Estimates, from a fitted model

Columns: ML-estimated static dielectric constant; ML-estimated highest phonon frequency [cm⁻¹]
YbCe$_{0.018}$Sr$_{0.7}$Ba$_{1.3}$NbO$_{6.036}$ = 34.2 775
V$_{0.13}$Mo$_{0.87}$O$_{2}$ (P4$_{2}$/mnm) = 21.4 776
FeSc$_{2}$Te$_{4}$ (Fd$\bar{3}$m) = 20.6 241
Na2LaCo2Cl9 = 7.1 309
NdMnGa4Au3O13 = 17.2 733
La$_{4}$Fe$_{2}$O$_{9}$ = 20.9 690
Ag2TiTe3 = 28.1 240
Tb$_{2}$SiO$_{5}$ = 11.4 985
RbH$_{4}$C$_{4}$N$_{2}$ClO$_{3}$ = 4.47 3055
Ba$_{2}$YbNbCe$_{0.0045}$Dy$_{0.0135}$O$_{6.04}$ (Fm$\bar{3}$m) = 35.0 756
GaAs$_{0.99}$N$_{0.01}$ = 13.0 323
HoScMoO$_{6}$ = 18.0 880
Pr2MgGeO6 = 19.8 716
Ge$_{0.05}$NdO$_{3.95}$Ta = 20.6 808
ScPr$_{0.85}$Eu$_{0.15}$O$_{3}$ = 24.9 679
Al$_{0.3}$B$_{0.7}$N (P6$_{3}$mc) = 8.6 1124
Zn$_{3}$Ni$_{3}$TeP$_{2}$O$_{14}$ = 9.5 1066
Ba$_{3}$Sc$_{2}$Mo$_{2}$S$_{2}$O$_{14}$ = 10.8 1043
Na$_{0.8}$Ag$_{1.2}$WO$_{4}$ = 10.3 900
ZnNiPtSe$_{4}$ (Imma) = 17.6 258
Cs$_{0.62}$K$_{0.38}$Mo$_{4}$O$_{8}$ = 16.3 792
Hg$_{2}$KAsO$_{4}$ = 9.5 797
Ba$_{2}$HoNbYb$_{0.0004}$Ce$_{0.0176}$O$_{6.04}$ = 39.8 805
Gd(BrO$_{3}$)$_{3}$ = 8.4 870
BaLiGaO$_{3}$ = 12.1 739
La$_{2}$Dy$_{3}$Co$_{5}$O$_{15}$ = 19.2 700
Cu$_{2}$S$_{3}$O$_{10}$ = 5.6 1250
Ca$_{0.1}$Sr$_{0.9}$I$_{2}$ = 7.6 143
MgGeSe$_{2}$ = 21.9 269